Machine-learning estimates, not calculations

Calculations on Ru(10-10) grown on Sr2NBr(0001) with ML-r2SCAN+rVV10 (remark: this method failed a lab check: work of separation) yield a work of separation of 0.6 J/m². With ML-r2SCAN+rVV10, we obtain for I4/mcm CoSn2(110) on P63/mmc Zn(0001) a work of separation of 1.6 J/m². Calculations on A15 W(110) grown on PtTe(0001) with ML-r2SCAN+rVV10 yield a work of separation of 2.3 J/m². Calculations on Ru2Si(010) grown on VTc(110) with ML-r2SCAN+rVV10 yield a work of separation of 5.8 J/m². Calculations on Ba2SnO4(001) grown on RbNdSe2(10-11) with ML-r2SCAN+rVV10 yield a work of separation of 0.3 J/m². Calculations on Ta2Ni(211) grown on ZrRu(110) with ML-r2SCAN+rVV10 yield a work of separation of 4.5 J/m². With ML-r2SCAN+rVV10, we obtain for Cu2O(111) grown on InSe(0001) (P6_3/mmc) a work of separation of 0.6 J/m². With ML-r2SCAN+rVV10, we obtain for Ti2O(0001) grown on RuGa2(001) (remark: this method failed a lab check: work of separation) a work of separation of 4.4 J/m². Calculations on body-centered cubic W(100) grown on NbGa3(001) with ML-r2SCAN+rVV10 yield a work of separation of 4.7 J/m². With ML-r2SCAN+rVV10, we obtain for Th(110) grown on Lu2Sn2O7(110) (remark: this method failed a lab check: work of separation) a work of separation of 4.5 J/m². With ML-r2SCAN+rVV10, we obtain for ZrGe(001) grown on PtSi(011) a work of separation of 2.1 J/m². With ML-r2SCAN+rVV10, we obtain for In(101) grown on RbLuO2(10-14) (remark: this method failed a lab check: work of separation) a work of separation of 0.6 J/m².